Machine-learning estimates, not calculations

- SiO2, Zr(i)(+4), α-quartz: ML-estimated r2SCAN activation energy for migration 1.05 eV
- Y2O3 [Ia-3], N migration by the interstitial mechanism, bixbyite, charge +1: ML-HSE06 activation energy for migration 1.79 eV
- ZrSiO4 [I41/amd], interstitial palladium diffusion, zircon-type, charge +2: estimated r2SCAN migration energy 0.87 eV
- zinc-blende AlAs, +1 state of Au interstitial: estimated r2SCAN diffusion barrier 0.47 eV
- silicon, As_i [0]: estimated r2SCAN migration enthalpy 0.34 eV
- TaN [P-6m2], H_Ta bound to a nearest-neighbour Ta vacancy, WC-type: ML-r2SCAN migration barrier 2.88 eV
- ZnO [P63mc], Ti in interstitial configuration [+4], wurtzite: surrogate r2SCAN rate-limiting migration barrier 1.46 eV
- HfO2 [P21/c], Fe migration by the interstitial mechanism, monoclinic, charge 0: surrogate r2SCAN migration barrier 2.34 eV
- Sc2O3, mobile interstitial W in charge state 0, bixbyite: estimated r2SCAN activation energy for migration 2.12 eV
- Cu2O [Pn-3m], Hf migration by the interstitial mechanism, cuprite, charge 0: ML-r2SCAN hopping barrier for long-range diffusion 0.83 eV
- rutile TiO2, vanadium diffusing interstitially, charge state +3: ML-estimated DFT (r2SCAN) migration barrier 1.03 eV
- SiC [F-43m], -4 state of the Zn_Si-V_Si pair, 3C: ML-r2SCAN migration barrier 3.89 eV
- bixbyite In2O3, H interstitial in the -1 charge state: ML-r2SCAN migration barrier 1.41 eV
- zinc-blende GaAs, Cr_int carrying total charge 0: estimated HSE06 diffusion barrier 0.59 eV
- zinc-blende BAs, +3 state of Ta interstitial: estimated HSE06 migration barrier 2.78 eV
- Si3N4 [P63/m], Se hopping via vacancies, β-phase, on N's site, paired with a vacancy of N, charge 0: ML-estimated r2SCAN hopping barrier for long-range diffusion 5.2 eV
- La2O3, P on the O site paired with a O vacancy [+1], hexagonal: surrogate r2SCAN migration enthalpy 1.42 eV
- Al2O3 [C2/m], Te_O + V_O complex in the +2 charge state, θ-phase: ML-predicted r2SCAN hopping barrier for long-range diffusion 2.94 eV
- garnet Y3Al5O12, O-site S with an adjacent O vacancy, q = +2: ML-predicted HSE06 migration barrier 1.88 eV
- BN [F-43m], Cr migration by the interstitial mechanism, zinc-blende, charge +2: surrogate r2SCAN activation energy for migration 2.57 eV
- WS2, Ga(i) in charge state +1, bulk 2H: ML-predicted HSE06 diffusion barrier 1.22 eV
- tetragonal ZrO2, vacancy-assisted Ge on Zr sites (with V_Zr) in charge state -4: ML-estimated r2SCAN energy barrier for diffusion (excluding formation) 2.97 eV